Machine-learning estimates, not calculations

| compound | method | remark | result |
|---|---|---|---|
| Tl(0001) on GeO2(101) (rutile structure) | ML-r2SCAN+rVV10 | this method failed a lab check: a work of adhesion's change between two substrates | interface separation energy 0.8 J/m^2 |
| tetragonal ZrSiS(001) grown on orthorhombic Y₃GaO₆(110) | ML-r2SCAN+rVV10 | this method failed a lab check: work of separation | work of separation per unit area 0.7 J/m^2 |
| hexagonal Tl(101̄0) grown on tetragonal K₂PtCl₄(100) | ML-r2SCAN+rVV10 | this method failed a lab check: work of separation | work of separation per unit area 0.3 J/m^2 |
| hexagonal Hf(0001) grown on rhombohedral LaAlO₃(011̄2) | ML-r2SCAN+rVV10 | this method failed a lab check: work of separation | work of separation per unit area 2.1 J/m^2 |
| Cd(0001) on top of Sn-terminated Ti₂SnC(0001) | ML-r2SCAN+rVV10 | this method has passed no lab check, and failed one on pairs that react | interface separation energy 1.2 J/m^2 |
| Be(0001) on NbO(110) (niobium monoxide structure) | ML-r2SCAN+rVV10 | this method has passed no lab check, and failed one on pairs that react | interface separation energy 2.9 J/m^2 |
| Pm-3m HoRh(110) on Pm-3m BaZrO3(110) | ML-r2SCAN+rVV10 | this method failed a lab check: work of separation | work of separation per unit area 1.7 J/m^2 |
| rhombohedral Ni₃S₂(101̄1) grown on orthorhombic HfSi₂(001) | ML-r2SCAN+rVV10 | - | work of separation per unit area 2 J/m^2 |
| cubic AlAs(100) grown on tetragonal Cu₂ZnSnS₄(001) | ML-r2SCAN+rVV10 | - | work of separation per unit area 2 J/m^2 |
| cubic HfRu(111) grown on orthorhombic Pd₃Te₂(021) | ML-r2SCAN+rVV10 | - | work of separation per unit area 3.6 J/m^2 |
| cubic LaZn(110) grown on trigonal BaSb₂O₆(101̄1) | ML-r2SCAN+rVV10 | this method failed a lab check: work of separation | work of separation per unit area 2.9 J/m^2 |
| tetragonal NbIr(101) grown on tetragonal Ta₂Ni(110) | ML-r2SCAN+rVV10 | - | work of separation per unit area 5.2 J/m^2 |